# Approximate values from a learned model for known or invented materials (not first-principles results)

formula; symmetry; system; theory; remark; result
Tl (0001) (P63/mmc) on BaZrN2 (001) (P4/nmm); -; -; ML-r2SCAN+rVV10; this method failed a lab check; work per unit area to separate the interface into two free surfaces 0.71 J m⁻²
MgS/GaP0.5625As0.4375 interface, strained to InP (001); -; -; ML-HSE06 + SOC; this method failed a lab check; conduction band discontinuity ΔEc (positive if higher in GaAs0.4375P0.5625) -0.66 eV
K2Y2SnF13; Immm; -; ML-DFT-r2SCAN; -; estimated electronic band gap 0.50 eV
β-Ga1.75In0.25O3/β-Ga0.5Al1.5O3 interface, strained to β-Al0.75Ga1.25O3 (001); -; -; an ML model of a dielectric-dependent hybrid + SOC; this method failed a lab check; valence band discontinuity ΔEv (positive if higher in β-In0.25Ga1.75O3) 0.36 eV
amorphous Ni47Sn32Hf21 oxide; -; -; ML-r2SCAN+rVV10; a learned potential made the glass; formation energy per atom -2.20 eV/atom
Li9InSb3As; P21; In on As's site; ML-DFT-r2SCAN; further charges may be stable; (+1/0) charge transition level above the VBM 0.23 eV
Cd1 I4 Rb1 Tl1; P21/m; -; ML-r2SCAN+rVV10; -; electron band mass 0.67 m_e
Sr3SiO (100) (Pnma) on CuTe (001) (Pmmn); -; -; ML-r2SCAN+rVV10; this method failed a lab check; work per unit area to separate the interface into two free surfaces 1.05 J m⁻²
Cu5 Si2; R-3m; (10-10)-oriented surface; ML-DFT-r2SCAN; -; WF 4.71 eV
yttrium(III) telluride (Y2Te3); P21/m; (100)-oriented surface; ML-r2SCAN+rVV10; -; VBM depth below vacuum 5.63 eV
Ca1 Ga2; P6/mmm; (10-10)-oriented surface; ML-DFT-r2SCAN; -; WF 2.91 eV
Ba2 F2 O15 Ti17; P63/mmc; -; ML-DFT-r2SCAN; -; modulus of rigidity (G) 112 GPa
B20 H14 O2 Y2; P21/c; -; ML-r2SCAN+rVV10; -; electron band mass 2.40 m_e
Mg2 Zn1; Pnma; (100)-oriented surface; ML-DFT-r2SCAN; -; surface energy per unit area 0.83 J m⁻²
Ga3 La1 Mg1; Cmcm; -; ML-DFT-r2SCAN; -; plasma energy 3.66 eV
Al1 Li1 Mg3 Te5; C222; Mg-site vanadium; an ML model of the study of a defect (r2SCAN, against HSE06's band edges, with one trapped carrier's self-interaction removed); further charges may be stable; defect formation energy (DFE) with EF at the center of the band gap, under defect-favoring growth conditions 1.18 eV